ML-r2SCAN predicts that Cu$_{18}$TiTa$_{9}$Si$_{3}$ (Cmmm) has an electrical resistivity at 300 K of 42 micro-ohm cm.